Surrogate-model predictions

Task: estimate the surrogate DFT-HSE06 result for the Ca-Fe pair (CaLa–FeLa) in hexagonal La2O3 (No. 164).
Answer: binding energy of the complex ((Ca(La)-Fe(La))^- from Ca(La)^- + Fe(La)^0, > 0 is attractive) 0.1 eV

Q: What does ML-DFT-HSE06 give for Be on Al's site next to Si on Al's site in α-Al2O3 (R-3c) (remark: shallow levels aren't counted)?
A: The Ec − ε(+/2+) is 7.61 eV.

Q: What does estimated DFT-r2SCAN give for Ga diffusing interstitially in orthorhombic YF3 (1- charge state)?
A: The migration barrier is 0.78 eV.

Q: What does ML-estimated DFT-HSE06 give for the Y-Co pair (Y(Si)–Co(i)) in 4H-SiC (remark: shallow levels aren't counted)?
A: The ε(0/+) − Ev is 1.08 eV.

Q: What does ML-estimated DFT-HSE06 give for Br on O's site next to C on O's site in wurtzite ZnO (P63mc)?
A: The binding energy of the complex ((Br(O)-C(O))^+ from Br(O)^+ + C(O)^0, > 0 is attractive) is 0.37 eV.

Q: What does estimated DFT-HSE06 give for the B-Pd pair (BC–PdC) in C (No. 227)?
A: The binding energy of the complex ((B(C)-Pd(C))^- from B(C)^- + Pd(C)^0, > 0 is attractive) is 0.26 eV.

Task: estimate the ML-predicted DFT-HSE06 result for La on In's site next to O on In's site in bixbyite In2O3 (Ia-3) (remark: shallow levels aren't counted).
Answer: ε(0/+) − Ev 2.02 eV

Task: estimate the ML-estimated DFT-HSE06 result for the Al-N pair (Al(Hf)–N(i)) in monoclinic HfO2.
Answer: binding energy of the complex (Fermi energy at mid-gap, > 0 is attractive) 0.77 eV